Surrogate-model predictions

| Compound | Functional | Remark | Result |
|---|---|---|---|
| HgIn(11-20) on top of platinum(111) | estimated r2SCAN+rVV10 | - | separation work 2.62 J/m2 |
| TiRu(110) on top of lead selenide (100) | estimated r2SCAN+rVV10 | this method failed a lab check: work of separation | separation work 2.29 J/m2 |
| I41/amd Mo2N(001) on P42/mnm CrO2(100) | estimated r2SCAN+rVV10 | - | separation work 2.81 J/m2 |
| Y2BiO2(001) on top of strontium molybdate (001) | estimated r2SCAN+rVV10 | this method failed a lab check: work of separation | separation work 2 J/m2 |
| titanium aluminide (101) on top of scandium phosphate (100) | estimated r2SCAN+rVV10 | this method failed a lab check: a work of adhesion's change between two substrates | ideal work of separation (W_sep) 0.88 J/m2 |
| Sr3GaN3(0001) on top of magnesium metagermanate (11-1) | estimated r2SCAN+rVV10 | - | separation work 1.74 J/m2 |
| MgO2H2(0001) on top of potassium cuprate(III) (110) | estimated r2SCAN+rVV10 | - | separation work 0.51 J/m2 |
| Hf5Te4(110) on top of barium fluoride (110) | estimated r2SCAN+rVV10 | this method failed a lab check: work of separation | separation work 0.7 J/m2 |
| praseodymium dihydride (111) on top of RbLuO2(0001) | estimated r2SCAN+rVV10 | this method failed a lab check: work of separation | separation work 0.18 J/m2 |
| BaAu2P4(001) on top of rubidium calcium fluoride (100) | estimated r2SCAN+rVV10 | - | separation work 0.48 J/m2 |
| PrMg(111) on top of palladium(111) | estimated r2SCAN+rVV10 | - | separation work 3.95 J/m2 |
| CaPtO3(010) on top of tin dioxide (100) | estimated r2SCAN+rVV10 | - | separation work 1.6 J/m2 |
| MgAu(111) on top of SrTl(110) | estimated r2SCAN+rVV10 | - | separation work 1.72 J/m2 |
| Co2AlSi2(0001) on top of PtCoO2(01-12) | estimated r2SCAN+rVV10 | - | separation work 2.34 J/m2 |
| SrBiO3(10-1) on top of AlInAs2(112) [zincblende (110)] | estimated r2SCAN+rVV10 | - | separation work 2 J/m2 |
| iridium(001) on top of strontium stannate (001) | estimated r2SCAN+rVV10 | this method failed a lab check: a work of adhesion's change between two substrates | ideal work of separation (W_sep) 2.55 J/m2 |
| Nb21S8(110) on top of CaPdF6(01-12) | estimated r2SCAN+rVV10 | this method failed a lab check: work of separation | separation work 5.77 J/m2 |
| ε-GaSe(0001) on top of aluminum carbide (0001) | estimated r2SCAN+rVV10 | - | separation work 0.32 J/m2 |
| Pd3Sn(111) on top of A15 tungsten(110) | estimated r2SCAN+rVV10 | - | separation work 4.12 J/m2 |
| Mo3Te4(01-12) on top of YZn(110) | estimated r2SCAN+rVV10 | - | separation work 1.61 J/m2 |
| InGa3N4(010) [wurtzite (11-20)] on top of magnesium selenide (100) | estimated r2SCAN+rVV10 | - | separation work 1.94 J/m2 |
| tantalum(110) on top of bismuth orthosilicate (110) | estimated r2SCAN+rVV10 | this method failed a lab check: work of separation | separation work 2.88 J/m2 |
| sodium(110) on top of neodymium orthoborate (101) | estimated r2SCAN+rVV10 | this method failed a lab check: work of separation | separation work 0.64 J/m2 |
| P4/nmm TaMoN(001) on P63/mmc La(0001) | estimated r2SCAN+rVV10 | - | separation work 2.12 J/m2 |
| aluminum(001) on top of Ti-terminated titanium tin carbide (0001) | estimated r2SCAN+rVV10 | this method has passed no lab check, and failed one on pairs that react | ideal work of separation (W_sep) 3.99 J/m2 |
| calcium cyanamide (11-20) on top of cubic cesium lead bromide (110) | estimated r2SCAN+rVV10 | - | separation work 0.37 J/m2 |
| Cmcm ZrSi2(021) on Pm-3m TbZn(110) | estimated r2SCAN+rVV10 | - | separation work 2.46 J/m2 |
| I4/mcm Ta2Si(211) on P4/mmm TiAl(001) | estimated r2SCAN+rVV10 | - | separation work 4.75 J/m2 |
| cesium oxide (0001) on top of Zr2N2S(0001) | estimated r2SCAN+rVV10 | - | separation work 0.48 J/m2 |
| Hf5Te4(110) on top of praseodymium dihydride (110) | estimated r2SCAN+rVV10 | - | separation work 1.06 J/m2 |
| barium zinc fluoride (110) on top of lanthanum tantalate (001) | estimated r2SCAN+rVV10 | - | separation work 1.79 J/m2 |
| ScNiSb(110) on top of calcium fluoride (110) | estimated r2SCAN+rVV10 | - | separation work 0.81 J/m2 |